Si covered by a-Al0.7Sn0.3O1.2N0.3 by ML-r²SCAN with hybrid band edges (remark: a learned potential made the glass; this method failed a lab check) -> conduction band discontinuity (Al0.7Sn0.3O1.2N0.3 relative to Si) -0.07 eV
AgAl4Zn (space group No. 12) by ML-r2SCAN -> E_f 0.04 eV atom⁻¹
amorphous La30As14Te56 by ML-r²SCAN+rVV10 (remark: a learned potential made the glass) -> E-modulus 33.8 GPa
orthorhombic BaCO3(100)/orthorhombic PdS2(001) heterojunction by ML-r²SCAN+rVV10 with HSE06 band edges -> valence band step from PdS2 to BaCO3 -1.69 eV
indium orthophosphate (space group No. 62), (100)-oriented surface by ML-r2SCAN -> surface energy 0.88 J m⁻²
Au3Ir9Ni6Ti8 (space group No. 74) by ML-r2SCAN -> plasma frequency ωp 2.58 eV
LaMoSe14Ta3W3 (space group No. 174) by ML-HSE06 -> predicted E_gap 1.41 eV
CuMg2Zn (space group No. 225) by ML-r2SCAN -> plasma frequency ωp 8.40 eV